Formula	Functional	Remark	Ideal work of separation (W_sep) [J/m²]
tetragonal Ba2ZrO4(001) deposited on orthorhombic SiSe2(110)	ML-r2SCAN+rVV10	this method failed a lab check	0.22
hexagonal MoS2(0001) deposited on tetragonal PbClF(001)	ML-r2SCAN+rVV10	this method failed a lab check	0.28
hexagonal MoC(11-20) deposited on orthorhombic YGe3(010)	ML-r2SCAN+rVV10	this method failed a lab check	3.63
Pnma PtSi(100) on P63/mmc SrAgP(10-10)	ML-r2SCAN+rVV10	this method failed a lab check	1.62
orthorhombic LiC(101) deposited on tetragonal Ga2AsP(100) [zincblende (110)]	ML-r2SCAN+rVV10	this method failed a lab check	0.64
orthorhombic Zn2PN3(100) deposited on tetragonal Cu2CdGeTe4(001)	ML-r2SCAN+rVV10	this method failed a lab check	0.73
tetragonal InGaSb2(100) [zincblende (110)] deposited on cubic Cu(111)	ML-r2SCAN+rVV10	this method failed a lab check	1.73
monoclinic Co2Al9(001) deposited on trigonal La2O2Se(01-11)	ML-r2SCAN+rVV10	this method failed a lab check	1.23
orthorhombic AuSn4(001) deposited on rhombohedral TeO3(01-12), coincidence cell 2	ML-r2SCAN+rVV10	this method failed a lab check	2.89
cubic NdCd(110) deposited on tetragonal Cu2WS4(001)	ML-r2SCAN+rVV10	this method failed a lab check	1.19
orthorhombic Co2Si(100) deposited on hexagonal Ta3AlC2(0001)	ML-r2SCAN+rVV10	this method failed a lab check	5.49
cubic MgAl2O4(110) deposited on cubic InAs(110)	ML-r2SCAN+rVV10	this method failed a lab check	0.84
tetragonal SnO(001) deposited on tetragonal TmOI(001)	ML-r2SCAN+rVV10	this method failed a lab check	0.22
cubic BN(110) deposited on rhombohedral Ba3W2O9(01-12)	ML-r2SCAN+rVV10	this method failed a lab check	0.80
cubic MgAl2O4(111) deposited on cubic CaTe(100)	ML-r2SCAN+rVV10	this method failed a lab check	1.58
cubic NbIr3(111) deposited on hexagonal Pr(0001)	ML-r2SCAN+rVV10	this method failed a lab check	3.85
Pm-3m CoAl(110) on F-43m GaAs(111)A, fit 2	ML-r2SCAN+rVV10	this method failed a lab check	1.99
tetragonal In(001) deposited on rhombohedral InSe(0001)	ML-r2SCAN+rVV10	this method failed a lab check	0.32
cubic Cs(110) deposited on hexagonal CaAgP(10-10)	ML-r2SCAN+rVV10	this method failed a lab check	0.83
Fm-3m Pt(110) on Pnnm InS(010)	ML-r2SCAN+rVV10	this method failed a lab check	2.57
orthorhombic LaYO3(001) deposited on rhombohedral Al2O3(01-12)	ML-r2SCAN+rVV10	this method failed a lab check	2.20
tetragonal NbAs(103) deposited on orthorhombic Na2S5(110)	ML-r2SCAN+rVV10	this method failed a lab check	0.71
tetragonal MoO2(100) deposited on cubic SmRh(111)	ML-r2SCAN+rVV10	this method failed a lab check	2.55
cubic BaNbO3(100) deposited on cubic Dy2O3(110)	ML-r2SCAN+rVV10	this method failed a lab check	1.86
hexagonal MoN(10-10) deposited on cubic Mo3Si(110)	ML-r2SCAN+rVV10	this method failed a lab check	4.58
cubic SrS(100) deposited on monoclinic Bi2Ti4O11(201)	ML-r2SCAN+rVV10	this method failed a lab check	0.65
R-3c Ni3C(11-23) on Fm-3m LuO2(110)	ML-r2SCAN+rVV10	this method failed a lab check	2.40
Pn-3m SiC2N4(110) on P63/mmc Al5C3N(0001)	ML-r2SCAN+rVV10	this method failed a lab check	0.40
cubic Ca(100) deposited on cubic CoSb3(110)	ML-r2SCAN+rVV10	this method failed a lab check	2.32
orthorhombic Ca2Sn(001) deposited on cubic RbBr(100)	ML-r2SCAN+rVV10	this method failed a lab check	0.39
R-3m RbDyS2(10-14) on P42/mnm SnO2(110)	ML-r2SCAN+rVV10	this method failed a lab check	0.94
orthorhombic CuTe(001) deposited on orthorhombic PdS2(001)	ML-r2SCAN+rVV10	this method failed a lab check	0.33